Task: estimate the ML-DFT (r2SCAN) result for non-crystalline TaSiON (28.3 at.% Ta, 2.8 at.% Si, 53.7 at.% O and 15.2 at.% N) (remark: a learned potential made the glass).
Answer: static dielectric constant 20

Q: What does ML-DFT (r2SCAN) give for non-crystalline La-Al-O (cation ratio La:Al = 81:19) (remark: a learned potential made the glass)?
A: The static dielectric constant is 24.

Q: What does ML-DFT (r2SCAN) give for amorphous B92Sb8 oxynitride with 50% N (remark: a learned potential made the glass)?
A: The static dielectric constant is 5.5.

Q: What does ML-DFT (r2SCAN) give for amorphous Te74Ta26 oxide (remark: a learned potential made the glass)?
A: The static dielectric constant is 23.

Q: What does ML-DFT (r2SCAN) give for non-crystalline indium gallium hafnium tin oxide (Ga/(In+Ga+Hf+Sn) = 0.35, Hf/(In+Ga+Hf+Sn) = 0.19, Sn/(In+Ga+Hf+Sn) = 0.05) (remark: a learned potential made the glass)?
A: The static dielectric constant is 15.

Task: estimate the ML-DFT (r2SCAN) result for amorphous Ge19Se65Te16 (remark: a learned potential made the glass).
Answer: static dielectric constant 11

Q: What does ML-DFT (r2SCAN) give for amorphous Ga52In29Zn13Si6 oxide (remark: a learned potential made the glass)?
A: The static dielectric constant is 12.

Task: estimate the ML-DFT (r2SCAN) result for non-crystalline AlSiON (32.1 at.% Al, 7.1 at.% Si, 57.8 at.% O and 3 at.% N) (remark: a learned potential made the glass).
Answer: static dielectric constant 8

Task: estimate the ML-DFT (r2SCAN) result for non-crystalline S-Ga-Ge (21 at.% Ga and 13 at.% Ge, balance S) (remark: a learned potential made the glass).
Answer: static dielectric constant 8

Q: What does ML-DFT (r2SCAN) give for amorphous Sn86Sr14 oxide (remark: a learned potential made the glass)?
A: The static dielectric constant is 14.

Q: What does ML-DFT (r2SCAN) give for amorphous Zn44As44Sn12 oxide (remark: a learned potential made the glass)?
A: The static dielectric constant is 11.

Task: estimate the ML-DFT (r2SCAN) result for amorphous Bi71Al23Ge6 oxide (remark: a learned potential made the glass).
Answer: static dielectric constant 21

Task: estimate the ML-DFT (r2SCAN) result for non-crystalline In-Se-S-P (29 at.% Se, 18 at.% S and 16 at.% P, balance In) (remark: a learned potential made the glass).
Answer: static dielectric constant 17

Q: What does ML-DFT (r2SCAN) give for non-crystalline TiHfSrON (27 at.% Ti, 6.3 at.% Hf, 3.7 at.% Sr, 48.5 at.% O and 14.5 at.% N) (remark: a learned potential made the glass)?
A: The static dielectric constant is 28.

Task: estimate the ML-DFT (r2SCAN) result for amorphous Ta70Ge16Pb8Ti6 oxide (remark: a learned potential made the glass).
Answer: static dielectric constant 17

Q: What does ML-DFT (r2SCAN) give for non-crystalline Hf-Te-Sr (29 at.% Te and 19 at.% Sr, balance Hf) (remark: a learned potential made the glass)?
A: The static dielectric constant is 17.

Q: What does ML-DFT (r2SCAN) give for non-crystalline barium aluminum hafnium oxide (Al/(Ba+Al+Hf) = 0.43, Hf/(Ba+Al+Hf) = 0.11) (remark: a learned potential made the glass)?
A: The static dielectric constant is 13.

Q: What does ML-DFT (r2SCAN) give for non-crystalline aluminum hafnium zirconium lutetium oxide (Hf/(Al+Hf+Zr+Lu) = 0.31, Zr/(Al+Hf+Zr+Lu) = 0.23, Lu/(Al+Hf+Zr+Lu) = 0.07) (remark: a learned potential made the glass)?
A: The static dielectric constant is 16.

Q: What does ML-DFT (r2SCAN) give for amorphous Si94Al6 oxynitride with 24% N (remark: a learned potential made the glass)?
A: The static dielectric constant is 5.0.

Q: What does ML-DFT (r2SCAN) give for amorphous Si61Ba32C7 oxynitride with 63% N (remark: a learned potential made the glass)?
A: The static dielectric constant is 11.

Task: estimate the ML-DFT (r2SCAN) result for non-crystalline hafnium tellurium oxide (Hf0.56Te0.44O2) (remark: a learned potential made the glass).
Answer: static dielectric constant 17

Q: What does ML-DFT (r2SCAN) give for amorphous Ni33La30Ge23Zr14 oxide (remark: a learned potential made the glass)?
A: The static dielectric constant is 17.

Q: What does ML-DFT (r2SCAN) give for non-crystalline SiHfAlON (14.8 at.% Si, 13.3 at.% Hf, 7.9 at.% Al, 55.6 at.% O and 8.3 at.% N) (remark: a learned potential made the glass)?
A: The static dielectric constant is 10.

Task: estimate the ML-DFT (r2SCAN) result for amorphous Y45Mg35Ta14Si6 oxide (remark: a learned potential made the glass).
Answer: static dielectric constant 16

Task: estimate the ML-DFT (r2SCAN) result for non-crystalline TiTaON (18.2 at.% Ti, 17.5 at.% Ta, 32.1 at.% O and 32.1 at.% N) (remark: a learned potential made the glass).
Answer: static dielectric constant 31

Q: What does ML-DFT (r2SCAN) give for amorphous Fe53Hf17La16Zr14 oxide (remark: a learned potential made the glass)?
A: The static dielectric constant is 19.

Q: What does ML-DFT (r2SCAN) give for non-crystalline SiCaAlON (30.4 at.% Si, 7.6 at.% Ca, 4.2 at.% Al, 23.7 at.% O and 34.1 at.% N) (remark: a learned potential made the glass)?
A: The static dielectric constant is 9.

Q: What does ML-DFT (r2SCAN) give for amorphous Si24As20Sb56 (remark: a learned potential made the glass)?
A: The static dielectric constant is 25.

Task: estimate the ML-DFT (r2SCAN) result for non-crystalline bismuth magnesium oxide (Mg/(Bi+Mg) = 0.32) (remark: a learned potential made the glass).
Answer: static dielectric constant 21

Task: estimate the ML-DFT (r2SCAN) result for non-crystalline hafnium zinc oxide (Zn/(Hf+Zn) = 0.47) (remark: a learned potential made the glass).
Answer: static dielectric constant 17

Task: estimate the ML-DFT (r2SCAN) result for non-crystalline titanium zirconium niobium oxide (Zr/(Ti+Zr+Nb) = 0.4, Nb/(Ti+Zr+Nb) = 0.14) (remark: a learned potential made the glass).
Answer: static dielectric constant 27

Q: What does ML-DFT (r2SCAN) give for amorphous La49Al35B16 oxide (remark: a learned potential made the glass)?
A: The static dielectric constant is 16.